# Machine-learning estimates for real and hypothetical materials (not simulated directly)

compound, method, remark, static dielectric constant
amorphous Si96Ca4 oxynitride with 25% N, ML-DFT-r2SCAN, a learned potential made the glass, 5.27
"amorphous HfYAlOxNy (Hf:Y:Al = 47:33:20, O:N = 53:47)", ML-DFT-r2SCAN, a learned potential made the glass, 20.2
amorphous Si54Mg46 oxynitride with 18% N, ML-DFT-r2SCAN, a learned potential made the glass, 7.7
amorphous B0.52Si0.31Zr0.17O1.74, ML-DFT-r2SCAN, a learned potential made the glass, 5.49